{"formula": "amorphous (Y2O3)0.87(La2O3)0.13", "xc": "ML-r2SCAN with HSE06's shift", "remark": "a learned potential made the glass; this method failed a lab check", "predicted Tauc band gap [eV]": 5.17}